CeTiAs is known to have a room-temperature ML-estimated linear thermal expansion coefficient of 9.1 10⁻⁶ K⁻¹.